Estimates for ideal, clean interfaces

* Pm-3m TmAu(111) on I-4 Ni3P(110): estimated r2SCAN+rVV10 work of separation 2.8 J/m²
* Ti(0001) on GaN(10−10) (wurtzite structure): estimated r2SCAN+rVV10 (remark: this method failed its lab check) work of separation 3.4 J/m²
* cubic ScPt3(111) deposited on tetragonal Hf2Ge(112): estimated r2SCAN+rVV10 work of separation 4.2 J/m²
* cubic TiRe(100) deposited on rhombohedral RbLuO2(10-14): estimated r2SCAN+rVV10 (remark: this method failed a lab check: work of separation) work of separation 1.2 J/m²